amorphous Fe61Nb23B16 was studied in ML-r2SCAN (remark: a learned potential made the glass), where its density equals 7.76 g/cc. The (010) surface of YHgW2O8 in P-1 (from the bulk band edges) was studied in ML-HSE06, where its IP equals 7.53 eV. Within ML-r2SCAN, LaVFe5Si7Rh3 in Pmc21 is found to have an estimated electronic band gap of 0.00 eV. Within ML-HSE06 with spin–orbit coupling, AlP0.625Sb0.375/Al0.1875Ga0.8125As0.9375Sb0.0625 on a (001) GaAs substrate (remark: this method failed a lab check) is found to have a band offset CBM(Al0.1875Ga0.8125As0.9375Sb0.0625) − CBM(AlP0.625Sb0.375) of 0.16 eV. Within ML-r2SCAN, Ba2PrHf3O9F in P21/m is found to have an electronic dielectric constant of 4.04. Within ML-r2SCAN, CuNiY in Imma is found to have a shear modulus of 38.9 GPa. Within ML-r2SCAN+rVV10, non-crystalline B4H (2.019 g/cc) (remark: a learned potential made the glass) is found to have an energy of formation ΔEf of 0.15 eV/atom. Within ML-r2SCAN, SnHg4Se8 in R-3m is found to have a shear modulus of 11.8 GPa. Ti at the vanadium position in V2Ba2O7 in P-1 was studied in an ML model of the study of a defect (r2SCAN, against HSE06's band edges) (remark: further charges may be stable), where its defect formation energy at mid-gap under the most favorable growth conditions equals 1.18 eV. Zn(0001) on MoO3(100) (molybdite structure) was studied in ML-r2SCAN+rVV10 with HSE06 band edges, where its n-type Schottky barrier equals 0.44 eV. β-Ga2O3/β-AlGaO3 on a (001) β-Al0.5Ga1.5O3 substrate was studied in an ML model of a dielectric-dependent hybrid with spin–orbit coupling (remark: this method failed a lab check), where its band offset CBM(β-AlGaO3) − CBM(β-Ga2O3) equals 0.94 eV. non-crystalline Hf0.76Zr0.18Si0.06Ox was studied in ML-r2SCAN+rVV10 (remark: a learned potential made the glass), where its density equals 8.39 g/cc.